formula & method & remark & modulus of elasticity [GPa] \\
\hline
non-crystalline Al$_{0.84}$W$_{0.16}$O$_{1.74}$ & ML-r2SCAN+rVV10 & a learned potential made the glass & 124 \\
amorphous Zr42La35Y12Al11 oxide & ML-r2SCAN+rVV10 & a learned potential made the glass & 109 \\
non-crystalline B$_{35}$Na$_{59}$O$_6$ (2.589 g/cc) & ML-r2SCAN+rVV10 & a learned potential made the glass & 55 \\
amorphous Pb47Ni35Mo18 oxide & ML-r2SCAN+rVV10 & a learned potential made the glass & 38.7 \\
non-crystalline Si–C–H (74 at.% Si, 4 at.% C and 22 at.% H, 2.357 g/cc) & ML-r2SCAN+rVV10 & a learned potential made the glass & 109 \\
non-crystalline Hf$_{0.68}$Zr$_{0.16}$P$_{0.1}$Al$_{0.06}$O$_{2.02}$ & ML-r2SCAN+rVV10 & a learned potential made the glass & 134 \\
non-crystalline W$_{0.57}$Ti$_{0.37}$Al$_{0.06}$O$_{2.54}$ & ML-r2SCAN+rVV10 & a learned potential made the glass & 51.2 \\
non-crystalline P$_{0.53}$Y$_{0.36}$Ti$_{0.11}$O$_{2.085}$ & ML-r2SCAN+rVV10 & a learned potential made the glass & 74 \\
amorphous Al69P31 oxynitride with 47% N & ML-r2SCAN+rVV10 & a learned potential made the glass & 178 \\
a-Co$_{34}$Cu$_{31}$Ta$_{35}$ & ML-r2SCAN & a learned potential made the glass; the modulus is about 15% above a fully relaxed glass's & 140 \\
amorphous Hf41Nb30Sr29 oxide & ML-r2SCAN+rVV10 & a learned potential made the glass & 87 \\
amorphous Ge22Ag20S58 & ML-r2SCAN+rVV10 & a learned potential made the glass & 31.6 \\